# Neural-network predictions (not calculations)

ML-r2SCAN run on F6LaNaSr (space group P3) (remark: without LO-TO splitting) finished: ω_max(Γ) = 402 cm⁻¹
ML-HSE06 run on HfO(SO4) (space group C2/c) finished: high-frequency dielectric constant ε∞ = 2.9
ML-r2SCAN with HSE06 band edges run on CaIn2O4 (space group Fd-3m), Sn_In defect, growth conditions most conducive to defect formation (remark: further charges may be stable) finished: ΔHf (EF = E_VBM + Eg/2) = -1.1 eV
ML-r2SCAN+rVV10 run on Bi (space group R-3m), dilute Al dopant finished: solution energy relative to the elemental solute = 0.8 eV
ML-r2SCAN+U+rVV10 run on CdCl5CoK (space group P-1) finished: estimated electronic band gap = 3.5 eV
ML-r2SCAN run on largely disordered Ta3Sr on amorphous Al2O3 with 2 O/nm² between them (remark: a learned potential made the glass; this method failed a lab check) finished: effective metal work function = 3.2 eV
ML-r2SCAN run on B2GdNa3O6 (space group P2_1/c) finished: CBM effective mass = 0.6 m₀
ML-r2SCAN run on Al2CsGe2LaSn8 (space group I-4m2) finished: estimated electronic band gap = 0.1 eV
ML-r2SCAN+rVV10 with HSE06 band edges run on Im-3m Cr(100) on a R32 Ga7Te10(01-12) substrate (remark: this method failed a lab check) finished: n-type barrier height = 0.9 eV
ML-r2SCAN run on Ag2CdGeS4 (space group Pc), neutral Va_Ge defect, Ge-rich chemical potentials finished: energy of formation = 3.9 eV
ML-HSE06 run on Nb2O6Sn (space group C2/c), W_Nb defect (remark: further charges may be stable) finished: (+1/0) thermodynamic transition level above the valence band edge = 1.9 eV
ML-r2SCAN with HSE06 band edges run on YIn3/Si(110), with Li segregation (remark: this method failed a lab check) finished: n-type barrier height = 0.4 eV